Machine-learning estimates, not calculations

[ML-estimated HSE06] bixbyite indium(III) oxide, molybdenum substituting for indium neighboring carbon substituting for indium (remark: shallow levels aren't counted): (+4/+3) level relative to the valence band maximum = 1.49 eV
[ML-HSE06] m-hafnia, lanthanum substituting for hafnium neighboring fluorine substituting for oxygen (remark: shallow levels aren't counted): (+2/+1) level relative to the valence band maximum = 0.2 eV
[estimated HSE06] zinc-blende gallium antimonide, gallium-site vacancy neighboring sulfur substituting for antimony (remark: shallow levels aren't counted): (0/-1) level relative to the valence band maximum = 0.1 eV
[estimated HSE06] α-aluminum oxide (R3̄c), tin substituting for aluminum neighboring boron substituting for aluminum (remark: shallow levels aren't counted): (+2/+1) level relative to the valence band maximum = 0.39 eV
[ML-estimated HSE06] HfSiO₄ (hafnium orthosilicate) (I4₁/amd), manganese substituting for silicon neighboring arsenic substituting for silicon: binding energy of the complex for (As_Si-Mn_Si)⁻⁴ formed from As_Si⁻¹ + Mn_Si⁻³ (positive = bound) = -0.42 eV
[surrogate HSE06] zinc-blende SiGe (F-43m), Hf on Ge's site next to interstitial vanadium (V, which isn't a vacancy), an ordered alloy: binding energy of the complex for (Hf_Ge-vanadiumᵢ)⁰ formed from Hf_Ge⁰ + vanadiumᵢ⁰ (positive = bound) = 0.46 eV
[ML-predicted HSE06] zinc-blende ZnTe, diffusion of interstitial gold, 1- charge state: migration barrier = 0.79 eV
[ML-predicted HSE06] tetragonal SrTiO3 (I4/mcm), Ga on Sr's site next to interstitial Cr: binding energy of the complex for (Ga_Sr-Crᵢ)⁺⁵ formed from Ga_Sr⁺¹ + Crᵢ⁺³ + h⁺ (positive = bound) = 0.58 eV
[ML-HSE06] rhombohedral perovskite LAO, chlorine at an interstitial site neighboring scandium substituting for aluminum: binding energy of the complex for (Sc_Al-Clᵢ)⁺³ formed from Sc_Al⁺¹ + Clᵢ⁺² (positive = bound) = 0.37 eV
[ML-estimated HSE06] wurtzite gallium(III) nitride (P6₃mc), oxygen at an interstitial site neighboring lithium substituting for gallium: binding energy of the complex for neutral pair from neutral constituents (positive = bound) = 2.05 eV
[surrogate r2SCAN] 4H-silicon carbide, diffusion of interstitial chromium, 3+ charge state: migration barrier = 3.12 eV
[surrogate HSE06] alpha-quartz germania (P3₁21), fluorine at an interstitial site neighboring calcium substituting for germanium: binding energy of the complex for (Ca_Ge-Fᵢ)⁻² formed from Ca_Ge⁻¹ + Fᵢ⁻¹ (positive = bound) = 0.66 eV
[ML-predicted HSE06] periclase (magnesia), potassium substituting for magnesium neighboring germanium substituting for magnesium (remark: shallow levels aren't counted): (+2/+1) level relative to the valence band maximum = 0.19 eV
[ML-HSE06] hexagonal La2O3 (P-3m1), In on La's site next to Si on La's site: binding energy of the complex for (In_La-Si_La)⁺¹ formed from In_La⁰ + Si_La⁺¹ (positive = bound) = 0.33 eV
[estimated r2SCAN] fcc gold, vacancy-assisted diffusion of substitutional copper on gold sites: migration barrier = 0.59 eV
[ML-HSE06] wurtzite aluminum nitride, diffusion of interstitial iron, 3+ charge state: migration barrier = 2.11 eV
[ML-HSE06] HfZrO4 (Pc), K on Hf's site next to Se on O's site, an ordered alloy (remark: shallow levels aren't counted): (-1/-3) level relative to the valence band maximum = 2.58 eV
[estimated HSE06] hexagonal boron nitride, cobalt at an interstitial site neighboring niobium substituting for boron (remark: shallow levels aren't counted): (+2/+1) level relative to the valence band maximum = 1.54 eV
[surrogate HSE06] zinc-blende gallium(III) phosphide, fluorine substituting for phosphorus neighboring beryllium substituting for gallium: binding energy of the complex for (Be_Ga-F_P)⁰ formed from Be_Ga⁻¹ + F_P⁺¹ (positive = bound) = 0.89 eV
[surrogate HSE06] sphalerite-type cadmium telluride, oxygen at an interstitial site neighboring chromium at an interstitial site: binding energy of the complex for (Crᵢ-Oᵢ)⁰ formed from Crᵢ⁰ + Oᵢ⁰ (positive = bound) = 0.29 eV
[surrogate HSE06] monoclinic gallium(III) oxide, copper at an interstitial site neighboring fluorine substituting for oxygen (remark: shallow levels aren't counted): (+2/0) level relative to the valence band maximum = 3.56 eV
[surrogate HSE06] zinc-blende ZnS, diffusion of interstitial nickel, 2+ charge state: migration barrier = 0.76 eV
[ML-r2SCAN] orthorhombic disilicon dinitride oxide, diffusion of interstitial manganese, 2+ charge state: migration barrier = 0.48 eV
[estimated HSE06] zinc-blende indium(III) phosphide, iron at an interstitial site neighboring phosphorus on the indium site (remark: shallow levels aren't counted): (+1/0) level relative to the valence band maximum = 0.99 eV